- AuRh2Zn3 (P-3m1, #164): ML-r2SCAN reflectance at 550 nm 56.3 %
- Rh3PdGa2 (Pmc21): ML-r2SCAN reflectance at 550 nm 61.8 %
- ruthenium monosilicide (Cmcm, #63): ML-r2SCAN reflectance at 550 nm 42.8 %
- Ca2TiAg7 (P-4m2, #115): ML-r2SCAN reflectance at 550 nm 64.4 %
- Sm2Si6Ir2Au (I4mm): ML-r2SCAN reflectance at 550 nm 50.0 %
- Ca3In2Al3 (Cmcm): ML-r2SCAN reflectance at 550 nm 58.8 %
- Ca3Sc5Se8 (R-3m, #166): ML-r2SCAN reflectance at 550 nm 6.9 %
- Y3Rh4In4 (Immm, #71): ML-r2SCAN reflectance at 550 nm 57.5 %
- ScMn2Ge2 (P4/mbm, #127): ML-r2SCAN reflectance at 550 nm 49.6 %
- La16Ir8RuRh7Au32 (Amm2, #38): ML-r2SCAN reflectance at 550 nm 53.3 %
- V3MgAg2 (P4/mmm, #123): ML-r2SCAN reflectance at 550 nm 57.9 %
- Zr2InN (R-3m, #166): ML-r2SCAN reflectance at 550 nm 56.5 %
- Y4AuFSe2 (P2/m, #10): ML-r²SCAN+rVV10 reflectance at 550 nm 37.8 %
- SrCu4Ga2 (I4/mcm, #140): ML-r2SCAN reflectance at 550 nm 47.5 %
- LaYBi (I4/mmm, #139): ML-r2SCAN reflectance at 550 nm 38.3 %
- LiRhCuSb (P4/nmm, #129): ML-r2SCAN reflectance at 550 nm 37.4 %
- SrCaPt2Sn4 (Amm2, #38): ML-r2SCAN reflectance at 550 nm 48.1 %
- Zr8Ti4Al2Sb3P2 (I422, #97): ML-r2SCAN reflectance at 550 nm 48.6 %
- YMg6Zn5 (P-43n, #218): ML-r2SCAN reflectance at 550 nm 74.4 %
- Re24Ru32Pt7Au (I212121): ML-r2SCAN reflectance at 550 nm 66.7 %
- AuCrRuAg (F-43m, #216): ML-r2SCAN reflectance at 550 nm 60.7 %
- IrNi (I41/amd, #141): ML-r2SCAN reflectance at 550 nm 74.1 %
- Ba15Y9V2CrTe28 (R-3m, #166): ML-r²SCAN+rVV10 reflectance at 550 nm 25.1 %
- NbPd3Mo4 (Pmmm, #47): ML-r2SCAN reflectance at 550 nm 63.5 %